# Predictions of a model fitted to DFT for possibly hypothetical materials

With ML-r²SCAN, we obtain for HfScOs₄Si₂ (P6̄m2, No. 187) a lead of parallel spins over the best other order of -1 meV per magnetic atom.
Calculations on V5NiAl3 (P63/mcm) with ML-r²SCAN yield a lead of parallel spins over the best other order of -18 meV per magnetic atom.
Calculations on SnVO3 (R3c) with ML-r²SCAN+U yield a lead of parallel spins over the best other order of 0 meV per magnetic atom.
With ML-r²SCAN+rVV10, we obtain for Co3NiSeO3 (Amm2) a lead of parallel spins over the best other order of -93 meV per magnetic atom.
With ML-r²SCAN, we obtain for CrNb₂Se₆ (C2/m, No. 12) a lead of parallel spins over the best other order of -2 meV per magnetic atom.
With ML-r²SCAN, we obtain for Nb₄CrMn₂O₆ (R3̄m, No. 166) a lead of parallel spins over the best other order of -103 meV per magnetic atom.
Calculations on CeNi₄Zn (F4̄3m, No. 216) with ML-r²SCAN yield a lead of parallel spins over the best other order of 2 meV per magnetic atom.
Calculations on Ir₂S₂F₃ (Imm2, No. 44) with ML-r²SCAN yield a lead of parallel spins over the best other order of 0 meV per magnetic atom.